Estimated by a model fitted to DFT

At the ML-predicted r2SCAN+rVV10 level, Cu (111) in contact with anatase-structured TiO₂ (101) (remark: this method failed a lab check: a work of adhesion's change between two substrates) shows a work of separation of 0.74 J/m².
According to ML-predicted r2SCAN+rVV10, P63/mmc Mg(10-10) on I4/m CsAgO(100) (remark: this method failed a lab check: work of separation) has a work of separation of 0.6 J/m².